Within ML-r2SCAN, orthorhombic Mg₅Rh intermetallic (No. 63) is found to have an Im ε_inter at ħω = 0.75 eV of 55. cubic TiPt₁₂In₃ intermetallic (No. 229) was studied in ML-r2SCAN, where its Im ε_inter at ħω = 0.75 eV equals 31.0. Within ML-r2SCAN, orthorhombic Y₂ScPtAu₂Mg₃ (No. 38) is found to have an Im ε_inter at ħω = 0.75 eV of 49.5. monoclinic Y₆Sn₂SiTe₃ (No. 12) was studied in ML-r2SCAN+rVV10, where its Im ε_inter at ħω = 0.75 eV equals 12.3.